Approximate values from a learned model for possibly hypothetical materials (not first-principles results).

A Se_{Hf} center in Y₃Hf₂Sc₃Ag₆Se₁₆ (P1, triclinic) was studied in ML-r2SCAN with HSE06 band edges (remark: further charges may be stable), where its E(+/0) - E_VBM equals 0.06 eV. Cs8La3HoFe16As16 (Fmm2) was studied in ML-r2SCAN meta-GGA, where its heat of formation equals -0.56 eV per atom. Within ML-HSE06 + spin-orbit coupling, In0.3125Ga0.6875P/GaP0.6875Sb0.3125 on GaP0.25Sb0.75(110) (remark: this method failed a lab check) is found to have a valence band offset (In₀.₃₁₂₅Ga₀.₆₈₇₅P relative to GaP₀.₆₈₇₅Sb₀.₃₁₂₅) of -0.43 eV. Interstitial H in GaPO4 (P3121) (in the growth that favours it most) was studied in ML-r2SCAN with HSE06 band edges (remark: further charges may be stable), where its formation energy with the Fermi level at midgap equals 1.12 eV. Within ML-r2SCAN meta-GGA, YNbO₄ (yttrium orthoniobate) (I4₁/amd, tetragonal) is found to have a shear modulus of 42.5 GPa. HfSiO₄(101) (zircon type) covered by Ti(0001) was studied in ML-r2SCAN+rVV10 with HSE06 band edges, where its n-type SBH equals 2.50 eV. Within ML-r2SCAN+rVV10, Se₁₄H₉BrN₂ (P2₁, monoclinic) is found to have a shear modulus of 5.3 GPa. Within ML-r2SCAN meta-GGA, BaTc₂O₈ (C2/m, monoclinic) is found to have a predicted band gap of 3.51 eV. Within ML-r2SCAN meta-GGA, IrMo on an amorphous ZrO₂ substrate (remark: a learned potential made the glass; this method failed a lab check) is found to have an effective workfunction Φ_eff of 4.33 eV. Within ML-PBE0, Mg₂Al₂O₅ (P1̄, triclinic) is found to have a high-frequency dielectric constant ε∞ of 2.85. a β-AlInₓGa₁₋ₓO₃ (x = 0.25)/β-Al₀.₇₅In₀.₅Ga₀.₇₅O₃ heterostructure grown on β-Al₀.₇₅Ga₁.₂₅O₃(010) was studied in an ML model of a dielectric-dependent hybrid + spin-orbit coupling (remark: this method failed a lab check), where its conduction band offset (β-Al₀.₇₅In₀.₅Ga₀.₇₅O₃ relative to β-AlIn₀.₂₅Ga₀.₇₅O₃) equals -0.74 eV. Rb₄AuBr₃ (Cmmm, orthorhombic) was studied in ML-r2SCAN+rVV10, where its heat of formation equals -1.54 eV per atom. Within ML-r2SCAN meta-GGA, one niobium and one barium atom with their lattice sites swapped in Ba₅Nb₄O₁₅ (P4₁, tetragonal) (charge: 0) is found to have a formation energy of a pair of neighbouring anti-site defects of 3.88 eV. the Yb₂CdGe₂(1 1 0) surface (P4/mbm, tetragonal) was studied in ML-r2SCAN meta-GGA, where its E_ads(H) from r2SCAN equals -0.60 eV. CdPO₂N (Cm, monoclinic) (temperature: 300) was studied in ML-r2SCAN meta-GGA, where its average LTC at 300 K excluding isotope scattering, from r2SCAN Boltzmann transport calculations equals 3.5 W m-1 K-1. Within ML-r2SCAN+rVV10 with HSE06 band edges, the Cmcm TlI(010)/Pnnm OsSb₂(010) heterojunction is found to have a valence band offset (TlI relative to OsSb₂) of -0.39 eV. Al0.6875Ga0.3125N/In0.25Ga0.75N on Cd0.0625Zn0.9375O(0001) was studied in ML-HSE06 + spin-orbit coupling (remark: this method failed a lab check), where its conduction band offset (In₀.₂₅Ga₀.₇₅N relative to Al₀.₆₈₇₅Ga₀.₃₁₂₅N) equals -1.34 eV. Within ML-r2SCAN meta-GGA, crystalline Lu₃Zr on an amorphous HfO₂ substrate (remark: a learned potential made the glass; this method failed a lab check) is found to have an effective workfunction Φ_eff of 3.39 eV. Li₃NbO₄ (trilithium niobate) (C2/m, monoclinic) was studied in ML-HSE06 hybrid DFT, where its predicted band gap equals 5.13 eV. Within ML-r2SCAN+U, SrSO₄ (strontium sulphate) (P2₁/c, monoclinic) is found to have a shear modulus of 33.7 GPa. Within ML-r2SCAN meta-GGA, the PdAl(1 3 0) surface (Cmcm, orthorhombic) is found to have a γ_surf of 1.48 J/m^2. Ni2B on AlGaN2(10-10) was studied in ML-r2SCAN with HSE06 band edges (remark: this method failed a lab check), where its n-type SBH equals 1.79 eV. Within ML-r2SCAN+rVV10 with HSE06 band edges, a R3̄m PtCoO₂(011̄2) contact on I4/mmm Rb₂HgO₂(001) (remark: this method failed a lab check) is found to have an n-type SBH of 2.79 eV. the Li₂Mg₃SnP₄(0001) surface (P3̄m1, trigonal) (from the bulk band edges) was studied in ML-HSE06 hybrid DFT, where its ionization potential (IP) equals 4.02 eV.